# Neural-network predictions for materials that may not exist (not simulated directly)

Pt on In's site in InP [P63mc] was studied in ML-HSE06 (remark: further charges may be stable), where its E(+1/0) - E$_{VBM}$ equals 0.39 eV.
the Sc$_{2}$Si$_{2}$O$_{7}$ (110) (C2/m)/Sb$_{2}$Se$_{3}$ (100) (Pnma) heterojunction, fit 2 was studied in ML-r2SCAN+rVV10 with HSE06 band edges, where its valence-band offset (Sc$_{2}$Si$_{2}$O$_{7}$ minus Sb$_{2}$Se$_{3}$) equals -2.79 eV.
potassium metaborate [R-3c] was studied in ML-r2SCAN (remark: without LO-TO splitting), where its highest phonon wavenumber at q = 0 (without LO–TO splitting) equals 1502 cm^-1.
Within ML-r2SCAN, Li$_{8}$AsPS [P2$_{1}$] is found to have an ε$_{elec}$ from r2SCAN of 5.69.
Sr$_{2}$MnN$_{3}$ [P-1] was studied in ML-r2SCAN, where its static ε$_{r}$ equals 17.7.
the interface of Si$_{1-x}$Ge$_{x}$ (x = 0.78125) with Si$_{1-x}$Ge$_{x}$ (x = 0.46875), strained to Si (110) was studied in ML-HSE06 + SOC (remark: this method failed a lab check), where its conduction-band offset (Si$_{0.53125}$Ge$_{0.46875}$ minus Si$_{0.21875}$Ge$_{0.78125}$) equals -0.01 eV.
Within an ML model of a dielectric-dependent hybrid + SOC, SrSnO3/LaSc0.75Lu0.25O3 on NdScO3(001) (remark: this method failed a lab check) is found to have a valence-band offset (SrSnO$_{3}$ minus LaSc$_{0.75}$Lu$_{0.25}$O$_{3}$) of -1.00 eV.
Fr$_{4}$Mn$_{3}$F$_{10}$ [I4/mmm] (at 300 K) was studied in ML-r2SCAN+U, where its monoisotopic lattice thermal conductivity equals 1.40 W/(m K).